{"compound": "Ag2In2Te3S", "space_group": "C2", "method": "ML-r2SCAN+rVV10", "CB1–CB2 separation [eV]": 1.56}
{"compound": "orthorhombic BeGeTeSe", "space_group": "Pnma", "method": "ML-r2SCAN+rVV10", "CB1–CB2 separation [eV]": 0.03}
{"compound": "orthorhombic Cs2LuF5 (cesium lutetium fluoride)", "space_group": "Cmcm", "method": "ML-DFT-r2SCAN", "CB1–CB2 separation [eV]": 0.90}
{"compound": "orthorhombic Hf6CCl14", "space_group": "Cmce", "method": "ML-DFT-r2SCAN", "CB1–CB2 separation [eV]": 0.01}
{"compound": "monoclinic Al2LiRb4K2P7", "space_group": "C2/c", "method": "ML-r2SCAN+rVV10", "CB1–CB2 separation [eV]": 0.06}
{"compound": "orthorhombic Ba5In2P6 (barium indium phosphide)", "space_group": "Pbam", "method": "ML-r2SCAN+rVV10", "CB1–CB2 separation [eV]": 0.04}
{"compound": "triclinic H36C37N2O5", "space_group": "P1", "method": "ML-r2SCAN+rVV10", "CB1–CB2 separation [eV]": 0.25}
{"compound": "hexagonal Ba3TeSe2", "space_group": "P-62m", "method": "ML-r2SCAN+rVV10", "CB1–CB2 separation [eV]": 0.21}
{"compound": "rhombohedral BaSr8As6 (barium strontium arsenide)", "space_group": "R-3", "method": "ML-r2SCAN+rVV10", "CB1–CB2 separation [eV]": 0.46}
{"compound": "rhombohedral Si3PH2ClO", "space_group": "R-3", "method": "ML-r2SCAN+rVV10", "CB1–CB2 separation [eV]": 0.08}
{"compound": "Mg3Ga3Ge2SbO14", "space_group": "P321", "method": "ML-DFT-r2SCAN", "CB1–CB2 separation [eV]": 2.29}
{"compound": "Ba2As2S5", "space_group": "P21/c", "method": "ML-DFT-r2SCAN", "CB1–CB2 separation [eV]": 0.04}